ML-r2SCAN predicts that ScIr4Si (Cmmm) has a minimum plasma energy ħω_p of 3.3 eV.